compound & method & free energy of grain boundary segregation [eV] \\
\hline
Ru host with V solute at T = 450 K & ML-r2SCAN & -0.18 \\
Ru host with O solute at T = 800 K & ML-r2SCAN & -1.42 \\
Al host with Y solute at T = 900 K & ML-r2SCAN & -0.90 \\
W host with Li solute at T = 550 K & ML-r2SCAN & -0.83 \\
Ru host with I solute at T = 800 K & ML-r2SCAN & -1.41 \\
Al host with Se solute at T = 900 K & ML-r2SCAN & -0.87 \\
Ti host with La solute at T = 650 K & ML-r2SCAN & -0.43 \\
Ag host with F solute at T = 550 K & ML-r2SCAN & -0.62 \\
Rh host with Ca solute at T = 900 K & ML-r2SCAN & -1.17 \\
W host with Bi solute at T = 500 K & ML-r2SCAN & -2.33 \\
Ca in Cu at 500 K & ML-r2SCAN & -1.39 \\
Al host with Cl solute at T = 900 K & ML-r2SCAN & -1.38 \\
Cu host with Sb solute at T = 550 K & ML-r2SCAN & -0.73 \\
Li in hcp Co at 650 K & ML-r2SCAN & -0.19 \\
Pt host with Nb solute at T = 750 K & ML-r2SCAN & -0.05 \\
Ir host with Pd solute at T = 900 K & ML-r2SCAN & -0.33 \\
Ti host with Ta solute at T = 500 K & ML-r2SCAN & -0.21 \\
Pt host with S solute at T = 900 K & ML-r2SCAN & -1.14 \\
Mo host with As solute at T = 800 K & ML-r2SCAN & -1.19 \\
B in Al at 500 K & ML-r2SCAN & -0.84 \\
Pd in W at 850 K & ML-r2SCAN & -1.47 \\
Cu host with H solute at T = 500 K & ML-r2SCAN & -0.22 \\
Zr in Ni at 750 K & ML-r2SCAN & -1.12 \\
Cu host with Hf solute at T = 450 K & ML-r2SCAN & -0.87 \\